Estimates from a network trained on simulations for materials that may not exist (not simulated directly):

ML-r2SCAN+rVV10 shifted to the HSE06 gap run on GdKTeO in P63mc, hexagonal finished: n at 589 nm = 2.4
ML-r2SCAN+rVV10 shifted to the HSE06 gap run on LaBr3 in P63/m finished: n at 589 nm = 2.1
ML-r2SCAN+rVV10 shifted to the HSE06 gap run on PdBaCl4 in Pbcn, orthorhombic finished: n at 589 nm = 1.9
ML-r2SCAN+U shifted to the HSE06 gap run on LiBi2MoO6 in P21/c finished: n at 589 nm = 2.7